Pt3Cd on amorphous HfSiO4 with 4.5 O/nm² between them by ML-r2SCAN meta-GGA (remark: a learned potential made the glass; this method failed a lab check) -> effective work function 5.85 eV
NaSbO$_{3}$–LaAl$_{0.25}$Sc$_{0.75}$O$_{3}$ heterointerface, strained to Ba$_{0.5}$Pb$_{0.5}$HfO$_{3}$ (001) by an ML model of a dielectric-dependent hybrid+SOC (remark: this method failed a lab check) -> electron barrier from the first layer into the second 3.91 eV
Ag$_{4}$Al$_{6}$Au$_{2}$Ge$_{2}$Hf$_{3}$ (No. 12) by ML-r2SCAN meta-GGA -> energy of formation -0.30 eV per atom
Cs$_{2}$O$_{4}$PRb (No. 44) by ML-r2SCAN meta-GGA -> hole mass 6.3 m_e
antimonyl iodide (SbOI) (No. 62) by ML-r2SCAN and r2SCAN+rVV10 -> static permittivity 50.4
monoclinic CoGe(001) deposited on tetragonal AlInAs$_{2}$(100) [zincblende (110)] by ML-r2SCAN+rVV10 (remark: this method failed a lab check) -> work of separation 2.26 J/m²
Mg2AlO4 (P4122), Mg migration by the interstitial mechanism, charge: 2, path: the easiest by ML-r2SCAN on a learned potential's paths -> migration barrier 0.25 eV
FeHfF6 (Immm) by ML-HSE06 hybrid DFT -> electronic permittivity 2.02
BaB2Se4 (Cc), Be on B's site by ML-HSE06 hybrid DFT (remark: further charges may be stable) -> transition level above valence band (0/-1) 0.48 eV
AsLaS$_{3}$ (No. 33) by ML-r2SCAN+rVV10 -> shear modulus 20.8 GPa
1L BiOI in contact with In(001) by ML-r2SCAN+rVV10 with HSE06 band edges (remark: this method failed a lab check) -> electron barrier -0.42 eV
monolayer h-BN on NiSi2(110) by ML-r2SCAN+rVV10 -> unrelaxed work of separation 0.32 J/m²
orthorhombic Rb$_{2}$S$_{3}$(010) deposited on cubic MnSe(100) by ML-r2SCAN+rVV10 (remark: this method failed a lab check) -> work of separation 0.55 J/m²
GeSi$_{9}$ (No. 81), migration of the Si vacancy, path: the easiest by ML-HSE06 on a learned potential's paths -> migration barrier 0.50 eV
amorphous Sn79Ti19Lu2 oxide by ML-r2SCAN meta-GGA (remark: a learned potential made the glass) -> static dielectric constant 16.0
1L SnO in contact with Td-WTe$_{2}$ by ML-r2SCAN+rVV10 -> unrelaxed work of separation 0.20 J/m²
Ca$_{2}$MnS$_{3}$ (No. 164) by ML-r2SCAN+U -> hole mass 2.35 m_e
Fm-3m CoSi2(110) on Fm-3m BaS(100) by ML-r2SCAN+rVV10 (remark: this method failed a lab check) -> work of separation 0.76 J/m²
a-Ga$_{0.16}$S$_{0.84}$ by ML-r2SCAN+D3 (remark: a learned potential made the glass) -> formation energy -0.16 eV/atom
1L phosphorene in contact with Fe(110) by ML-r2SCAN+rVV10 with HSE06 band edges (remark: this method failed a lab check) -> electron barrier 0.60 eV
a-Si$_{0.06}$Sb$_{0.37}$Te$_{0.06}$Se$_{0.51}$ by an ML model of a learned potential -> density 4.95 g/cm³
Cl$_{6}$Cs$_{2}$KSm (No. 225) by ML-r2SCAN+rVV10 -> hole mass 3.02 m_e
Ba$_{3}$FeNbO$_{8}$Sr (No. 14) by ML-r2SCAN+U -> hole mass 11.4 m_e
O$_{5}$TiY$_{2}$(210) surface (No. 62) by ML-r2SCAN meta-GGA -> adsorption energy of H2O by r2SCAN -0.98 eV
Li9Lu3As4N2 (C2) by ML-G0W0 with spin-orbit coupling -> predicted band gap 1.53 eV
MgTe–MgSe$_{0.6875}$Te$_{0.3125}$ heterointerface, strained to InAs (110) by ML-HSE06+SOC (remark: this method failed a lab check) -> electron barrier from the first layer into the second -0.48 eV
C$_{9}$H$_{5}$N$_{3}$Se (No. 2) by ML-HSE06 hybrid DFT -> predicted band gap 2.29 eV
Ba$_{2}$Be$_{2}$Mg$_{2}$O$_{11}$Ta$_{2}$ (No. 74) by ML-r2SCAN meta-GGA -> bulk modulus 150 GPa
crystalline NbCa on a HfSiO$_{4}$ substrate, interfacial oxygen 7 nm⁻² by ML-r2SCAN meta-GGA (remark: a learned potential made the glass) -> unrelaxed work of separation 2.28 J/m²
Ca$_{2}$ClH$_{4}$O$_{8}$Tm$_{3}$ (No. 14) by ML-r2SCAN meta-GGA -> mean electron mass 0.57 electron masses
VCo2P2Pd10W (R-3m), (10-11) surface by ML-r2SCAN meta-GGA -> work function 4.65 eV
Cu$_{3}$S$_{6}$Sc$_{2}$Y (No. 10) by ML-r2SCAN meta-GGA -> shear modulus 35.9 GPa